compound; space group; system; method; remark; (0/−) defect level below the bottom of the conduction band [eV]
CdBeSe2; Pmc21, orthorhombic; iodine-on-selenium substitution (I_Se); ML-r2SCAN with HSE06 band edges; further charges may be stable; 0.1
CaNH; Pnma; Si on N's site; ML-HSE06; further charges may be stable; 1.5
BiCuO2; P21/m, monoclinic; nitrogen-on-oxygen substitution (N_O); ML-r2SCAN+rVV10 with HSE06 band edges; further charges may be stable; 1.4
CoAlSb2; P-4m2; Ti on Al's site; ML-HSE06; further charges may be stable; 0.2
Au3NbTe4; P-43m, cubic; tungsten-on-niobium substitution (W_Nb); ML-r2SCAN+rVV10 with HSE06 band edges; further charges may be stable; 0.3
ZnGa4Sb4S; R3m, rhombohedral; antimony antisite on the sulfur site (Sb_S); ML-HSE06; further charges may be stable; 0.9
Ca4Hf3O10; I4/mmm; Ca vacancy; ML-HSE06; further charges may be stable; 4.7
K3BAs2; C2/c, monoclinic; boron interstitial (B_i); ML-HSE06; further charges may be stable; 0.5
ordered Sn0.5Ge0.5Te2; Cmc21, orthorhombic; antimony-on-tellurium substitution (Sb_Te); ML-HSE06; further charges may be stable; 0.5
AuAsO4; C2/c, monoclinic; selenium-on-arsenic substitution (Se_As); ML-HSE06; further charges may be stable; 0.8
Sr2SiO4; P21/c; Zn on Sr's site; ML-HSE06; further charges may be stable; 1.4
NaZnP; P4/nmm, tetragonal; gallium-on-zinc substitution (Ga_Zn); ML-r2SCAN with HSE06 band edges; further charges may be stable; 0.3
GaGeO3; P-31m, trigonal; nitrogen-on-oxygen substitution (N_O); ML-r2SCAN with HSE06 band edges; further charges may be stable; 1.8
Zn2SnSiAs4; I-4, tetragonal; chromium-on-tin substitution (Cr_Sn); ML-r2SCAN with HSE06 band edges; further charges may be stable; 0.8
SrZr(PO4)2; P-1; Nb on Zr's site; ML-r2SCAN with HSE06 band edges; further charges may be stable; 1.5
LuTaO4; I41/a, tetragonal; tungsten-on-tantalum substitution (W_Ta); ML-r2SCAN with HSE06 band edges; further charges may be stable; 1.5